Neural-network predictions for real and hypothetical materials:

| Crystal | Space group | Case | Functional | Vacancy-induced change in total magnetic moment [μ_B] |
|---|---|---|---|---|
| NaAgPdS5 | P21/m | neutral S vacancy | ML-DFT (r2SCAN) | 0.00 |